ML estimates for materials that may not exist (not calculations).

Within ML-DFT (r2SCAN), La₄MgZr₃Ga₂O₁₆ (space group P-1) is found to have an average electron effective mass of 2.4 mₑ.
Within ML-DFT (r2SCAN), KRb₆Na₂Tm₃Cl₁₈ (space group C2/m) is found to have an average electron effective mass of 1.4 mₑ.
K₃Tb(PO₄)₂ (space group Pnma) was studied in ML-DFT (r2SCAN), where its average electron effective mass equals 0.6 mₑ.
Within ML-DFT (r2SCAN), RbLi2As (space group Pmmn) is found to have an average electron effective mass of 0.22 mₑ.